RbTeCrS3 in P21/m, No. 11 | ML-r²SCAN | distance to the next valence band of its spin 0.179 eV